Estimates for ideal, clean interfaces

Compound	Functional	Remark	Work of separation [J/m²]
tetragonal Y2BiO2 (101) deposited on cubic Pd (100)	ML-r2SCAN+rVV10	-	2.1
tetragonal TiAl (101) deposited on cubic BP (111)A	ML-r2SCAN+rVV10	this method failed a lab check: work of separation	3.2
cubic ScPd3 (111) deposited on hexagonal MnAs (10-10)	ML-r2SCAN+rVV10	-	2.2
tetragonal Mo3B2 (201) deposited on cubic ScNiBi (110)	ML-r2SCAN+rVV10	this method failed a lab check: work of separation	3.1
orthorhombic V3B4 (001) deposited on orthorhombic Ag3Sn (001)	ML-r2SCAN+rVV10	-	3
cubic ScPtSb (110) deposited on orthorhombic Ba5Sb4 (201)	ML-r2SCAN+rVV10	-	1.4
interface between Be (0001) and Mo-terminated SrMoO3 (001)	ML-r2SCAN+rVV10	this method has passed no lab check, and failed one on pairs that react	1.9
tetragonal SrCu2O2 (100) deposited on cubic K2Se (111)	ML-r2SCAN+rVV10	-	0.8
cubic LaN (100) deposited on tetragonal BaO2 (001)	ML-r2SCAN+rVV10	-	1.6
C2/m Sr2Ru3O10(10-1) on I-42d ZnSnP2(100)	ML-r2SCAN+rVV10	this method failed a lab check: work of separation	1.7
triclinic Bi4O7 (100) deposited on orthorhombic InS (010)	ML-r2SCAN+rVV10	-	0.7
interface between CuAu (101) and Pd2Si (0001)	ML-r2SCAN+rVV10	this method has passed no lab check, and failed one on pairs that react	2.6
orthorhombic Mo2C (111) deposited on tetragonal RuIn3 (001)	ML-r2SCAN+rVV10	this method failed a lab check: work of separation	2.9
cubic YbIn (100) deposited on tetragonal BaTiO3 (100)	ML-r2SCAN+rVV10	this method failed a lab check: work of separation	2.6
cubic YNi2 (100) deposited on tetragonal ZrAl3 (001)	ML-r2SCAN+rVV10	-	3.4
P-3m1 ZrSe2(0001) on P63/mmc InGaO3(0001)	ML-r2SCAN+rVV10	-	0.2
R-3m KErTe2(0001) on F-43m GaN(100)	ML-r2SCAN+rVV10	-	0.9
hexagonal SrPd5 (10-10) deposited on hexagonal SrAgP (10-10)	ML-r2SCAN+rVV10	this method failed a lab check: work of separation	2.5
cubic BN (111)B deposited on rhombohedral NdAlO3 (0001)	ML-r2SCAN+rVV10	-	2.7
GaSe (0001) (P-6m2) deposited on orthorhombic InGaN2 (110) [wurtzite (10-10)]	ML-r2SCAN+rVV10	-	0.4
hexagonal YCu5 (0001) deposited on cubic ZnTe (100)	ML-r2SCAN+rVV10	this method failed a lab check: work of separation	1.5
cubic YMg (110) deposited on monoclinic YTaO4 (010)	ML-r2SCAN+rVV10	this method failed a lab check: work of separation	1.2
orthorhombic ZrTe5 (021) deposited on cubic AgSbF6 (110)	ML-r2SCAN+rVV10	this method failed a lab check: work of separation	0.3
Immm RbO(011) on Immm Rb2PtS2(011)	ML-r2SCAN+rVV10	-	0.3
orthorhombic Mo2C (111) deposited on monoclinic ScNbO4 (11-1)	ML-r2SCAN+rVV10	this method failed a lab check: work of separation	2.2
rhombohedral Sb (0001) deposited on cubic Cs (111)	ML-r2SCAN+rVV10	-	0.5
cubic Pt (100) deposited on orthorhombic ZrPtGe (001)	ML-r2SCAN+rVV10	-	4.5
cubic ZnAl2O4 (110) deposited on orthorhombic LaInO3 (100)	ML-r2SCAN+rVV10	-	2.9
cubic TaC (100) deposited on cubic LiZn (100)	ML-r2SCAN+rVV10	-	2.2
rhombohedral RbTmO2 (10-14) deposited on orthorhombic BaPdS2 (110)	ML-r2SCAN+rVV10	-	0.6
TiSi2 (111) (Fddd) deposited on tetragonal La2BiO2 (103)	ML-r2SCAN+rVV10	-	1.1
Pm-3m Ti3InN(100) on I4/m Ti4O5(001)	ML-r2SCAN+rVV10	-	3